Rough figures, taken from calculations and perturbed at random.

With approximate HSE, the metastable (+1/0) level's depth below the conduction band minimum for the H-As pair (H$_{\mathrm{i}}$–As$_{\mathrm{Si}}$) in 4H-silicon carbide is 2.67 eV.
Approximate HSE metastable (+2/+1) level's depth below the conduction band minimum for the vacancy-F pair (V$_{\mathrm{O}}$–F$_{\mathrm{O}}$) in zircon-type ZrSiO$_4$: about 4.18 eV.
When the H-N pair (H$_{\mathrm{i}}$–N$_{\mathrm{O}}$) in baddeleyite (zirconia) is treated with approximate HSE, the metastable (+1/0) level's depth below the conduction band minimum is 4.2 eV.
The approximate HSE metastable (+2/+1) level's depth below the conduction band minimum for the vacancy-Si pair (V$_{\mathrm{O}}$–Si$_{\mathrm{Ga}}$) in InGaZnO$_4$ (IGZO) (P2/m, no. 10, atomically ordered alloy) is about 1.3 eV.
